formula & space group & theory & remark & result \\
\hline
Ge2TlI5 & I4/mcm & ML-rev-vdW-DF2 & - & estimated E$_{gap}$ 1.43 eV \\
melt-quenched amorphous LuAlSi (atomic ratio Lu:Al:Si = 58:23:19) & - & ML-r2SCAN meta-GGA & a learned potential made the glass & dens. 8.69 g/cm^3 \\
ZrSi in contact with a-HfSiO$_4$, with 4.5 O/nm² at the interface & - & ML-r2SCAN meta-GGA & a learned potential made the glass & unrelaxed work of adhesion 2.03 J m⁻² \\
RbPO$_2$ & Pbcm, #57 & ML-r2SCAN meta-GGA & - & formation energy -1.99 eV atom⁻¹ \\
Cs$_2$Te$_2$S & Pnma, #62 & ML-r2SCAN meta-GGA & - & electron effective mass 0.86 m0 \\
In$_{0.25}$Ga$_{0.75}$As$_{0.3125}$P$_{0.6875}$/GaAsSb (Sb fraction 0.1875) heterojunction grown on In$_{0.125}$Ga$_{0.875}$As(001) & - & ML-HSE06 with spin–orbit coupling & this method failed a lab check & E$_v$(In$_{0.25}$Ga$_{0.75}$As$_{0.3125}$P$_{0.6875}$) - E$_v$(GaAs$_{0.8125}$Sb$_{0.1875}$) -0.45 eV \\
NiCo$_2$Te$_4$ & C2/m, #12 & ML-r2SCAN meta-GGA & - & estimated E$_{gap}$ 0.00 eV \\
La$_6$AsP$_3$S$_2$ & C2/m, #12 & ML-r2SCAN meta-GGA & - & bulk elastic modulus 78 GPa \\